Surrogate-model predictions

ML-estimated HSE06 run on wurtzite GaN, substitutional C on the N sublattice next to a F_i interstitial finished: neutral complex dissociation energy = 1.78 eV